| Formula | Symmetry | Method | Rate of change of the band gap with pressure [meV/GPa] |
|---|---|---|---|
| MoNaF₄ | P2₁/c | ML-r2SCAN+U | 34 |